{"compound": "crystalline NbTaC2 gate on amorphous HfO2", "method": "ML-r²SCAN", "remark": "a learned potential made the glass", "unrelaxed work of separation [J/m²]": 1.80}
{"compound": "C18H4CuF10N2O4", "space_group": "P-1", "method": "ML-r²SCAN+rVV10", "formation energy [eV per atom]": -0.69}
{"compound": "Zn4Te3Se", "space_group": "R3m", "system": "selenium-on-zinc antisite", "method": "ML-DD-RSH-CAM", "remark": "further charges may be stable", "transition level above valence band (+1/0) [eV]": 0.23}
{"compound": "Sc32In9Si12As3S4", "space_group": "I4/mmm", "method": "ML-r²SCAN", "plasma frequency [eV]": 1.59}
{"compound": "amorphous Fe59P10Co26Ni5", "method": "ML-r²SCAN", "remark": "a learned potential made the glass; the modulus is about 15% above a fully relaxed glass's", "Young's modulus [GPa]": 150}
{"compound": "two-layer WAuP2S6", "method": "ML-r²SCAN+rVV10", "remark": "this method failed a lab check", "work of separation [J/m²]": 0.264}
{"compound": "rhombohedral KNdS2 (0001) deposited on monoclinic ZnAs2 (100)", "method": "ML-r²SCAN+rVV10 with HSE06 band edges", "remark": "4f levels left out", "valence offset (film less substrate) [eV]": -0.41}
{"compound": "Ba2CdO3 (barium cadmium oxide)", "space_group": "Cm", "method": "ML-r²SCAN", "mean lattice thermal conductivity with one isotope of each element at 300 K by the Boltzmann equation in r2SCAN [W/(m K)]": 2.27}
{"compound": "orthorhombic CaAg (111) on trigonal La2O3 (0001)", "method": "ML-r²SCAN+rVV10 with HSE06 band edges", "remark": "this method failed a lab check", "electron barrier [eV]": 1.20}
{"compound": "Zr (0001) in contact with Zr-ended 211 MAX-structured Zr2SnC (0001)", "method": "ML-r²SCAN+rVV10", "remark": "this method failed a lab check", "work of separation [J/m²]": 3.79}
{"compound": "AlVMo2C2", "space_group": "C2/m", "method": "ML-r²SCAN", "plasma frequency [eV]": 3.62}
{"compound": "Cu2MgV2O8", "space_group": "P-1", "method": "ML-r²SCAN+U", "estimated band gap [eV]": 2.06}
{"compound": "amorphous W47Te38Se15", "method": "ML-r²SCAN+rVV10", "remark": "a learned potential made the glass", "Young's modulus [GPa]": 50.6}
{"compound": "NaGd4Ti4Ag3O16", "space_group": "R-3m", "method": "ML-HSE", "estimated band gap [eV]": 3.52}
{"compound": "Pd-Ag-Ti compound Pd2Ag5Ti2", "space_group": "P-62m", "system": "(10-11)-oriented surface", "method": "ML-r²SCAN", "surface energy [J/m²]": 1.37}
{"compound": "BeAl2GeN4", "space_group": "Pmn2_1", "method": "ML-r²SCAN", "static dielectric constant": 8.8}
{"compound": "a-Ge0.06Sb0.14Te0.17Se0.63", "method": "an ML model of a learned potential", "density [g/cm³]": 4.84}
{"compound": "Sr3Ti2O7 (strontium titanium oxide)", "space_group": "I4/mmm", "system": "zinc-for-titanium substitution", "method": "an ML model of the study of a defect (r²SCAN, against HSE06's band edges)", "remark": "further charges may be stable", "defect's formation energy in mid-gap, under the growth that favours it [eV]": 0.41}
{"compound": "a-Si0.68Ti0.32O2", "method": "ML-r²SCAN+rVV10", "remark": "a learned potential made the glass", "Young's modulus [GPa]": 64}
{"compound": "(01-12)-oriented Ba3(FeO3)2 surface", "space_group": "R-3c", "method": "ML-r²SCAN", "surface energy [J/m²]": 0.76}
{"compound": "cubic BaTe (100)/hexagonal CdSe (11-20)", "method": "ML-r²SCAN+rVV10", "remark": "this method failed a lab check", "work of separation [J/m²]": 0.46}
{"compound": "Sn2MgF12", "space_group": "P1", "method": "ML-r²SCAN+U", "shear modulus [GPa]": 17.5}
{"compound": "Pnma Cr3C2(001) on C2/c Ba2ZnO3(001)", "method": "ML-r²SCAN+rVV10 with HSE06 band edges", "remark": "this method failed a lab check", "electron barrier [eV]": 1.11}
{"compound": "Ga10Co8Ni3", "space_group": "P4/mmm", "method": "ML-r²SCAN", "formation energy [eV per atom]": -0.22}